# A fitted model's guesses for materials that may not exist (not first-principles results)

Compound	Method	Remark	Result
Fm-3m PbSe(100)/F-43m AlSb(110) stack	ML-r2SCAN+rVV10	this method failed a lab check	ideal work of separation (W_sep) 0.55 J m-2
Au(001) on SrHfO3(001) (orthorhombic perovskite structure)	ML-r2SCAN+rVV10 with HSE06 band edges	-	Φ_Bn 2.77 eV